Machine-learning estimates, not calculations

crystal, symmetry, case, functional, remark, result
α-quartz SiO2, P3221, "Si vacancy next to an extra, interstitial F atom", ML-estimated HSE06, shallow levels aren't counted, ε(-1/-3) − E_V 5.03 eV
rutile SnO2, -, Mg_Sn-H_i complex, ML-estimated HSE06, -, Fermi-level-dependent binding energy at the valence band's top 0.38 eV
silicon, -, Ni on the Si sublattice adjacent to substitutional Ru on the Si site, ML-HSE06, shallow levels aren't counted, distance of the +2/+1 level below the conduction band 1.02 eV
cubic BAs, F-43m, S on the As sublattice as a nearest neighbour of a single Y atom replacing B, surrogate HSE06, -, binding energy associated with S_As(+1) + Y_B(0) → S_As–Y_B(+1) 0.79 eV
C, Fd-3m, one Si atom in place of a host C atom directly beside Cd at a site normally held by C, ML-estimated HSE06, shallow levels aren't counted, distance of the +1/0 level below the conduction band 5.03 eV
SiC, F-43m, "vacancy-mediated Bi_C (V_C partner) carrying total charge 0, 3C", estimated r2SCAN, -, rate-limiting migration barrier 5.79 eV
orthorhombic YF3, -, +3 state of interstitial B, ML-predicted r2SCAN, -, rate-limiting migration barrier 1.16 eV
HfSiO4, I41/amd, P replacing a Si atom paired with substitutional Ta on the Si sublattice, surrogate HSE06, shallow levels aren't counted, transition level above valence band (0/-1) 5.9 eV